## Dy3ScSnS7 [P63]
ML-DFT (r2SCAN) results
electron effective mass: 1.13 mₑ

## NiCo2F6 [P42/mnm]
ML-r2SCAN+U and HSE06 results
optical permittivity ε_opt: 2.40

## Pt2MgSr8 [C2/m, monoclinic]
ML-DFT (r2SCAN) results
electrical resistivity at 300 K: 56 μΩ-cm

## amorphous Si90Cu10 oxynitride with 29% N
ML-r2SCAN+rVV10 results
remark: a learned potential made the glass
energy of formation: -2.22 eV per atom

## NiSb2 [Pa-3]
ML-DFT (r2SCAN) results
bulk modulus: 97 GPa

## amorphous Se0.52Nb0.28Ge0.1In0.1
ML-DFT (r2SCAN) results
remark: a learned potential made the glass
static dielectric constant ε0: 18.8

## La2SnGe6 [P-1]
ML-DFT (r2SCAN) results
predicted bandgap energy: 0.00 eV

## Be7Mg7CaSrTe16 [I-42d, tetragonal], Mg-site Sc, at the allowed chemical potentials that minimize its formation energy
ML-r2SCAN with HSE06 band edges results
remark: further charges may be stable
defect formation energy at mid-gap: 0.99 eV

## amorphous C0.57N0.21Ta0.14H0.08 (2.721 g/cm3)
ML-r2SCAN+rVV10 results
remark: a learned potential made the glass
Young modulus: 343 GPa

## two-layer Zn2Ga2Te5
ML-r2SCAN+rVV10 results
remark: this method failed a lab check
work of adhesion (Wad): 0.281 J/m^2

## MoBa3N3 [P4mm, tetragonal]
ML-DFT (r2SCAN) results
ωp: 1.48 eV

## RbBa4Sb3O12 [Im-3m], (211) surface, from the bulk band edges
ML-hybrid DFT (HSE06) results
ionization energy: 5.58 eV

## YMo2SbO9 [C2/c], Zr on Y's site
ML-hybrid DFT (HSE06) results
remark: further charges may be stable
charge-state transition level (+/0) referenced to the VBM: 3.18 eV

## Au4RhPdAg5Cu4Zn5 [P4/mmm, tetragonal]
ML-DFT (r2SCAN) results
shear modulus G: 35.1 GPa

## amorphous Si0.59Hf0.37Zr0.04Ox
ML-r2SCAN+rVV10 results
remark: a learned potential made the glass
Young modulus: 81 GPa

## amorphous Ca0.77Ge0.23O1.23
ML-DFT (r2SCAN) results
remark: a learned potential made the glass
static dielectric constant ε0: 12.5

## Ga12BeAs2Te13 [Cm, monoclinic]
ML-DFT (r2SCAN) results
high-frequency dielectric constant ε∞ (r2SCAN): 9.7

## Zr(0001) bonded to CaO(001) (rock salt type)
ML-r2SCAN+rVV10 with HSE06 band edges results
n-type barrier height: 1.22 eV

## Sn5InMg4 [P4/mmm, tetragonal]
ML-DFT (r2SCAN) results
ωp: 8.20 eV

## Ga2Sr3O6 [I4/mmm, tetragonal]
ML-r2SCAN+rVV10 results
shear modulus G: 64 GPa

## amorphous Ti0.73Zr0.18Hf0.09Ox
ML-r2SCAN with HSE06's shift results
remark: a learned potential made the glass; this method failed a lab check
predicted Tauc bandgap Eg: 4.10 eV

## amorphous Te0.86Sb0.14
ML-r2SCAN+D3 results
remark: a learned potential made the glass
predicted bandgap without tail states: 0.85 eV

## amorphous Te0.81Ge0.19
ML-r2SCAN+rVV10 results
remark: a learned potential made the glass
Young modulus: 19.2 GPa

## amorphous Si77Al23 oxynitride with 43% N
ML-DFT (r2SCAN) results
remark: a learned potential made the glass
static dielectric constant ε0: 6.81